These calculated values have been blurred a little, so none is exact

## monoclinic hafnium dioxide (P2₁/c), hydrogen–nitrogen defect pair (Hᵢ–N_O)
approximate HSE results
binding energy (N_O[1−] + Hᵢ[1+] ⇌ (N_O-Hᵢ)[0], positive = bound): 0.91 eV